Machine-learning estimates for known or invented materials (not first-principles results):

formula; symmetry; method; estimated band gap [eV]
RbK2NaI4; P2/m; ML-hybrid DFT (HSE06); 4.8
Ca₆GeSe₂S₆; #225; ML-hybrid DFT (HSE06); 1.1
C₃₂H₃₂N₂O₂; #2; ML-hybrid DFT (HSE06); 3.2
BiAsS4; Cmc21; ML-hybrid DFT (HSE06); 1.9
La₁₂MnNi₄Ir; #14; ML-hybrid DFT (HSE06); 0.0
Tl₆PoO₆; #148; ML-hybrid DFT (HSE06); 2.1
CdIn₂O₄; #62; ML-hybrid DFT (HSE06); 2.1
Fr₂Sr(SeO₄)₂; #166; ML-hybrid DFT (HSE06); 5.9